Estimated by a model fitted to DFT

platinum manganese (001) [P4/mmm] on top of BaCu4S3(010) [Cmcm] by ML-estimated r2SCAN+rVV10 (remark: this method failed a lab check: work of separation) → work of separation 1.47 J/m2
R-3m SrCN2(11-20) on P-3m1 SrZn2P2(10-11) by ML-estimated r2SCAN+rVV10 → work of separation 0.71 J/m2
niobium(110) [Im-3m] on top of cadmium diarsenide (110) [I4122] by ML-estimated r2SCAN+rVV10 (remark: this method failed a lab check: work of separation) → work of separation 2.49 J/m2
Nb5Se4(100) [I4/m] on top of strontium pyroniobate (010) [Cmc21] by ML-estimated r2SCAN+rVV10 (remark: this method failed a lab check: work of separation) → work of separation 0.21 J/m2
titanium nitride (100) [Fm-3m] on top of osmium diantimonide (101) [Pnnm] by ML-estimated r2SCAN+rVV10 (remark: this method failed a lab check: work of separation) → work of separation 1.41 J/m2
TaRu(111) [P4/mmm] on top of NaScO2(10-14) [R-3m] by ML-estimated r2SCAN+rVV10 (remark: this method failed a lab check: work of separation) → work of separation 1.4 J/m2
Fm-3m Ag(100) on P-3m1 TiTe2(0001) by ML-estimated r2SCAN+rVV10 → work of separation 1.01 J/m2
trinickel silicide (100) [Pm-3m] on top of rhodium(111) [Fm-3m] by ML-estimated r2SCAN+rVV10 → work of separation 5.28 J/m2
dinickel silicide (100) [Pnma] on top of cobalt(100) [Fm-3m] by ML-estimated r2SCAN+rVV10 → work of separation 4.13 J/m2
titanium(0001) [P63/mmc] on top of copper indium telluride (110) [I-42d] by ML-estimated r2SCAN+rVV10 (remark: this method failed a lab check: work of separation) → work of separation 2.3 J/m2
P6222 NbSi2(0001) on Pm-3m LuMg(110) by ML-estimated r2SCAN+rVV10 → work of separation 2.9 J/m2
P63/mmc Pt2B(0001) on Fm-3m Pd(111) by ML-estimated r2SCAN+rVV10 → work of separation 3.64 J/m2
Nb3B4(001) [Immm] on top of Ta5B6(010) [Cmmm] by ML-estimated r2SCAN+rVV10 → work of separation 6.29 J/m2
interface between hafnium(0001) and carbon(110) (diamond type) by ML-estimated r2SCAN+rVV10 (remark: this method failed its lab check) → work of separation 5.8 J/m2
scandium dodecaboride (110) [Fm-3m] on top of Mo3Te4(10-11) [R-3] by ML-estimated r2SCAN+rVV10 → work of separation 1.36 J/m2
YGe3(001) [Cmcm] on top of Ba2Nb5O9(001) [P4/mmm] by ML-estimated r2SCAN+rVV10 → work of separation 1.1 J/m2
Ta3Al2C(110) [P4132] on top of trinickel diselenide (01-12) [R32] by ML-estimated r2SCAN+rVV10 → work of separation 3.3 J/m2
niobium carbide (100) [Fm-3m] on top of titanium disilicide (021) [Cmcm] by ML-estimated r2SCAN+rVV10 → work of separation 1.73 J/m2
Sr4P2O(001) [I4/mmm] on top of SrZnF4(001) [I41/a] by ML-estimated r2SCAN+rVV10 → work of separation 0.88 J/m2
scandium arsenide (100) [Fm-3m] on top of LaZn5(10-10) [P6/mmm] by ML-estimated r2SCAN+rVV10 → work of separation 1.54 J/m2
polonium(100) [Pm-3m] on top of titanium trialuminide (001) [I4/mmm] by ML-estimated r2SCAN+rVV10 → work of separation 1.86 J/m2
manganese arsenide (10-10) [P63/mmc] on top of zinc oxide (11-20) [P63mc] by ML-estimated r2SCAN+rVV10 (remark: this method failed a lab check: work of separation) → work of separation 0.98 J/m2
niobium monoboride (010) [Cmcm] on top of Ti8C5(0001) [R-3m] by ML-estimated r2SCAN+rVV10 → work of separation 5.06 J/m2
Pbcn Mo2C(111) on Cmcm BaCu4S3(021) by ML-estimated r2SCAN+rVV10 (remark: this method failed a lab check: work of separation) → work of separation 2.54 J/m2
zirconium tritelluride (001) [P21/m] on top of TiIr3(100) [Pm-3m] by ML-estimated r2SCAN+rVV10 → work of separation 2.32 J/m2
praseodymium dihydride (110) [Fm-3m] on top of indium antimonide (110) [F-43m] by ML-estimated r2SCAN+rVV10 (remark: this method failed a lab check: work of separation) → work of separation 1.12 J/m2
Ru2Si(010) [Pnma] on top of CaTi2O4(001) [Cmcm] by ML-estimated r2SCAN+rVV10 → work of separation 2.26 J/m2
Pm-3m RuAl(100) on P41212 Ti5Si4(001) by ML-estimated r2SCAN+rVV10 → work of separation 6.33 J/m2
hafnium(10-10) [P63/mmc] on top of tin telluride (110) [Fm-3m] by ML-estimated r2SCAN+rVV10 (remark: this method failed a lab check: work of separation) → work of separation 2.17 J/m2
platinum manganese (101) [P4/mmm] on top of LaMg(100) [Pm-3m] by ML-estimated r2SCAN+rVV10 → work of separation 2.65 J/m2
potassium antimonide (0001) [P63/mmc] on top of cadmium sulfide (110) [F-43m] by ML-estimated r2SCAN+rVV10 → work of separation 0.43 J/m2
P42/mnm FeGa3(001) on Fm-3m BaO(100) by ML-estimated r2SCAN+rVV10 → work of separation 1.09 J/m2